Calculated results with some random noise added

When a S dopant on an O site complexed with a Sc dopant on a Hf site in baddeleyite-type hafnium dioxide is calculated with approximate HSE06 (remark: the host may rearrange around S_O–Sc_Hf(+7); S_O–Sc_Hf(+7) may not be converged; S_O–Sc_Hf(+5) may not be converged; a level of S_O–Sc_Hf may be missing), the (+7/+5) defect level below the bottom of the conduction band is 4.87 eV. We ran approximate HSE06 on a P dopant on a Si site complexed with a C vacancy defect in 4H-silicon carbide (space group No. 186) and found that its (+2/+1) defect level above the top of the valence band is 0.92 eV. We ran approximate HSE06 on a C dopant on an O site complexed with a Ge dopant on an Al site in corundum (aluminium oxide) (remark: C_O–Ge_Al(+7) can rearrange into a lower defect; C_O–Ge_Al(+7) is lower with its parts further apart; C_O–Ge_Al(+7) may not be converged; C_O–Ge_Al(+5) may not be converged; the host may rearrange around C_O–Ge_Al(+7)) and found that its (+7/+5) defect level above the top of the valence band is 0.31 eV. When an In dopant on a Ga site complexed with a Li dopant on a Ga site in monoclinic gallia is calculated with approximate HSE06, the (0/-1) defect level above the top of the valence band is 0.89 eV. When a C dopant on an O site complexed with a F dopant on an O site in c-indium sesquioxide is calculated with approximate HSE06 (remark: C_O–F_O(+7) may not be converged; the host may rearrange around C_O–F_O(+5); C_O–F_O(+5) may not be converged), the (+7/+5) defect level above the top of the valence band is 0.96 eV. We ran approximate r2SCAN on Cu migration by the vacancy mechanism in ZnSe (space group F-43m) (zinc-blende, on Zn's site, paired with a vacancy of Zn, charge -3) (remark: The guest and the vacancy have formal charges of one sign, so they may repel, and be kept together only by the definition) and found that its 3D migration barrier is 1.33 eV. When a substitutional Sn dopant complexed with the vacancy in C (carbon) (space group No. 227) is calculated with approximate HSE06, the pair binding energy for Sn_C^{0} + v_C^{+2} → (Sn_C–v_C)^{+2} (positive = bound) is 9.18 eV. When a B dopant on a Ga site complexed with a Fe dopant on a Ga site in GaN (gallium(III) nitride) is calculated with approximate HSE06, the pair binding energy for B_Ga^{+1} + Fe_Ga^{0} → (B_Ga–Fe_Ga)^{+1} (positive = bound) is 0.47 eV. We ran approximate HSE06 on a C dopant on a N site complexed with a Mg dopant on a B site in zincblende boron nitride and found that its pair binding energy for C_N^{+1} + Mg_B^{0} → (C_N–Mg_B)^{+1} (positive = bound) is 1.49 eV. When a Hf dopant on a Zr site complexed with a native O interstitial in monoclinic zirconium oxide is calculated with approximate HSE06, the pair binding energy for neutral defects (positive = bound) is 0.01 eV. We ran approximate HSE06 on a Ga dopant on a Hf site complexed with a Ta dopant on a Hf site in ordered Hf0.5Zr0.5O2 (space group No. 7) (ordered alloy phase) (remark: some electrons of Ga_Hf–Ta_Hf(-4) may be the host's own; some electrons of Ga_Hf–Ta_Hf(-5) may be the host's own; Ga_Hf–Ta_Hf(-5) may not be converged; the host may rearrange around Ga_Hf–Ta_Hf(-5); the host may rearrange around Ga_Hf–Ta_Hf(-4)) and found that its (-4/-5) defect level below the bottom of the conduction band is 0.36 eV. When a Zn dopant on an Al site complexed with a N vacancy defect in AlN (aluminum nitride) is calculated with approximate HSE06, the (-1/-2) defect level above the top of the valence band is 5.4 eV. We ran approximate HSE06 on Al on Zn's site next to Ga on Zn's site in wurtzite ZnO (space group P63mc) and found that its pair binding energy for Fermi level at the conduction band minimum (positive = bound) is -0.19 eV. We ran approximate HSE06 on a Sc dopant on a Ce site in ceria (cerium(IV) oxide) (space group No. 225) (remark: the host may rearrange around Sc_Ce(+1); the host may rearrange around Sc_Ce(+2)) and found that its (+2/+1) defect level above the top of the valence band is 0.34 eV. We ran approximate HSE06 on a substitutional Sb dopant complexed with a substitutional Zn dopant in Si (silicon) and found that its pair binding energy for Fermi level in the middle of the gap (positive = bound) is 1.29 eV. When a Mg dopant on a Zn site complexed with an interstitial H atom in InGaZnO4 (IGZO) (space group No. 10) (ordered alloy phase) is calculated with approximate HSE06, the pair binding energy for Mg_Zn^{0} + H_i^{+1} → (Mg_Zn–H_i)^{+1} (positive = bound) is 0.22 eV. When P on Si's site next to a vacancy of Zr in ZrSiO4 (space group I41/amd) is calculated with approximate HSE06 (remark: the host may rearrange around P_Si–v_Zr(+2); a lower state of P_Si–v_Zr(+2) may be missing; P_Si–v_Zr can rearrange into a lower defect; the host may rearrange around v_Zr(+1); a lower state of v_Zr(+1) may be missing), the pair binding energy for P_Si^{+1} + v_Zr^{+1} → (P_Si–v_Zr)^{+2} (positive = bound) is 0.16 eV. When a F dopant on an O site complexed with an O vacancy defect in rutile stannic oxide (space group No. 136) is calculated with approximate HSE06, the pair binding energy for Fermi level in the middle of the gap (positive = bound) is -0.54 eV. We ran approximate HSE06 on Mo migration by the interstitial mechanism in GaP (space group F-43m) (zinc-blende, charge 0) (remark: If the spin changes on the way, to 4 unpaired electrons, the barrier in r2SCAN could be as low as 1.72 eV; If the spin changes on the way, to 4 unpaired electrons, the barrier in HSE06 could be as low as 1.74 eV; If the spin changes on the way, to 2 unpaired electrons, the barrier in r2SCAN in the smaller cell could be as low as 2.10 eV) and found that its 3D migration barrier is 2.39 eV. When a F dopant on an O site complexed with a N dopant on an O site in bixbyite scandium(III) oxide is calculated with approximate HSE06 (remark: the host may rearrange around F_O–N_O(+5)), the (+5/+3) defect level above the top of the valence band is 0.42 eV. When a B dopant on a Mg site complexed with a Mg vacancy defect in MgO (magnesia) is calculated with approximate HSE06, the pair binding energy for Fermi level in the middle of the gap (positive = bound) is 1.78 eV. We ran approximate HSE06 on a S dopant on an O site complexed with an interstitial Na atom in quartz (silicon dioxide) (space group No. 154) and found that its (0/-1) defect level above the top of the valence band is 5.68 eV. We ran approximate r2SCAN on v_S-mediated Se_S diffusion in ZnS (zinc(II) sulfide) (space group No. 216) (zinc-blende, 2+ charge state) and found that its 3D migration barrier is 2.12 eV. We ran approximate HSE06 on an As dopant on a Te site complexed with a Te vacancy defect in CdTe (cadmium telluride) and found that its pair binding energy for As_Te^{-1} + v_Te^{+2} → (As_Te–v_Te)^{+1} (positive = bound) is 0.82 eV. When interstitial Br (Br_i) diffusion in ZnTe (zinc telluride) (1- charge state) is calculated with approximate r2SCAN, the 3D migration barrier is 0.79 eV. When a Hf dopant on a La site complexed with a native O interstitial in A-type lanthanum(III) oxide is calculated with approximate HSE06, the (+1/-1) defect level above the top of the valence band is 1.61 eV.